Estimates, from a fitted model

Columns: ML-estimated formation energy [eV/atom]; ML-estimated compression modulus [GPa]; ML-estimated Young's modulus [gigapascals]; ML-estimated modulus of rigidity [gigapascals]
AuSi3 0.01, 115, 122, 46.7
RbH2Pb -0.13, 14.5, 21.1, 8.2
Y2SeO2 -3.57, 114, 161, 65
SiSN2F4 -1.57, 11.4, 16.7, 6.8
Ba8Cu2Pt3O16 -2.11, 103, 112, 42.3
Al3ClF10 -3.38, 59, 111, 46.9
AgHgSeI -0.27, 22.2, 19.9, 7.3
Ag9Se5Tl -0.15, 54, 35.5, 13.2
NaMgAlTe2S -1.10, 31.3, 35.1, 13.5
Sn2Bi2Te12O29 -1.22, 43.6, 66, 27.1
Cd12P3S2ICl10 -0.94, 37.1, 36.9, 13.9
Y2Hg (I4/mmm, #139) -0.45, 60, 74, 27.8
K6RbAg13Se9S -0.62, 33.6, 32.3, 12.3
RbAgTe -0.70, 24.5, 35.3, 13.7
SiBi2 0.04, 38.7, 37.6, 14.1
Fe2S3 (ferric sulfide) -0.54, 62, 95, 37.9
BaTiNiO4 -2.77, 113, 149, 57
SbS -0.27, 26.8, 37.5, 15.5
Cr2Ag7SbO12 -0.96, 63, 42.9, 16.2
HfZn3 -0.29, 106, 142, 54
NaBrF4 -1.63, 20.2, 25.0, 9.7
Ag3OSe3 -0.18, 37.2, 28.8, 10.6
CuBiSe2 (Pnma, #62) -0.30, 48.0, 50.0, 19.5
NaInF4 -2.87, 63, 68, 26.8